# Estimates from a network trained on simulations for possibly hypothetical materials (not calculations)

When Na2BaSiS4 (space group I-42m) is calculated with ML-r2SCAN+rVV10 shifted to the HSE06 gap, the refractive index for 589 nm light polarised parallel to the c-axis is 2.10.

We ran ML-r2SCAN shifted to the HSE06 gap on Ba1 Ca3 Ge2 (space group Pmc2<sub>1</sub>, orthorhombic) and found that its refractive index for 589 nm light polarised parallel to the c-axis is 4.41.

We ran ML-r2SCAN shifted to the HSE06 gap on Co1 H6 K1 Zn1 (space group P312, trigonal) and found that its refractive index for 589 nm light polarised parallel to the c-axis is 1.78.

We ran ML-r2SCAN shifted to the HSE06 gap on Cd1 Na4 P2 (space group R-3m, rhombohedral) and found that its refractive index for 589 nm light polarised parallel to the c-axis is 3.56.

When Ag1 Bi1 Ca2 Se4 (space group P2/m, monoclinic) is calculated with ML-r2SCAN+rVV10 shifted to the HSE06 gap, the refractive index for 589 nm light polarised parallel to the c-axis is 3.28.

We ran ML-r2SCAN+U+rVV10 shifted to the HSE06 gap on Cl7 Pt1 Rb3 (space group P4/mbm, tetragonal) and found that its refractive index for 589 nm light polarised parallel to the c-axis is 1.89.

When Lu3 O8 Re1 (space group P2<sub>1</sub>/c, monoclinic) is calculated with ML-r2SCAN shifted to the HSE06 gap, the refractive index for 589 nm light polarised parallel to the c-axis is 2.47.

When Cl6 In1 Li1 Na2 (space group R3, rhombohedral) is calculated with ML-r2SCAN shifted to the HSE06 gap, the refractive index for 589 nm light polarised parallel to the c-axis is 1.72.

When Ag3TaO4 (space group C2) is calculated with ML-r2SCAN shifted to the HSE06 gap, the refractive index for 589 nm light polarised parallel to the c-axis is 2.34.

When Al2 C1 F2 (space group R-3m, rhombohedral) is calculated with ML-r2SCAN+rVV10 shifted to the HSE06 gap, the refractive index for 589 nm light polarised parallel to the c-axis is 1.86.

When Dy5Si2BO13 (space group Pm) is calculated with ML-r2SCAN shifted to the HSE06 gap, the refractive index for 589 nm light polarised parallel to the c-axis is 1.86.

We ran ML-r2SCAN+rVV10 shifted to the HSE06 gap on Br8 Cu2 Pb3 (space group P2<sub>1</sub>/m, monoclinic) and found that its refractive index for 589 nm light polarised parallel to the c-axis is 2.34.

When Rb2GeCl2F4 (space group I4/mmm) is calculated with ML-r2SCAN shifted to the HSE06 gap, the refractive index for 589 nm light polarised parallel to the c-axis is 1.58.

We ran ML-r2SCAN+rVV10 shifted to the HSE06 gap on Ga6 H2 Na2 O4 Sb2 (space group Pnma, orthorhombic) and found that its refractive index for 589 nm light polarised parallel to the c-axis is 2.96.

When Ca2 Cl1 F2 I1 (space group P4mm, tetragonal) is calculated with ML-r2SCAN shifted to the HSE06 gap + SOC, the refractive index for 589 nm light polarised parallel to the c-axis is 1.82.

We ran ML-r2SCAN shifted to the HSE06 gap on Al2 O8 P1 Ta1 (space group P-1, triclinic) and found that its refractive index for 589 nm light polarised parallel to the c-axis is 1.91.